formula & symmetry & case & theory & remark & result \\
\hline
ScCr4N8 & C2/m & - & ML-r²SCAN, quasi-harmonic to first order & - & mean linear thermal expansion coefficient at 300 K from r2SCAN 6 10⁻⁶/K \\
AlF3(01−12) (rhombohedral trifluoride structure) with an Os(0001) overlayer & - & - & ML-r²SCAN+rVV10 with HSE06 band edges & - & n-type Schottky barrier 2.4 eV \\
ZnO(0001)–WRh3 interface & - & - & ML-r²SCAN with HSE06 band edges & this method failed a lab check & n-type Schottky barrier 0.7 eV \\
MgCdSe2 & Pmc21 & (110) surface, from the bulk band edges & ML-r²SCAN+rVV10 & - & E_vac − E_VBM 6.3 eV \\